Estimated by a model fitted to DFT

{"formula": "α-Al2O3", "sg": "R-3c", "case": "nearest-neighbor pair of a Na interstitial and Te substituting for O", "xc": "estimated HSE06", "remark": "shallow levels aren't counted", "position of the +5/+4 level above the VBM [eV]": 0.22}
{"formula": "zinc-blende InP", "case": "Nb at an In site beside Hf in place of one In atom", "xc": "ML-estimated HSE06", "remark": "shallow levels aren't counted", "location of ε(+2/+1) above the valence band edge [eV]": 0.68}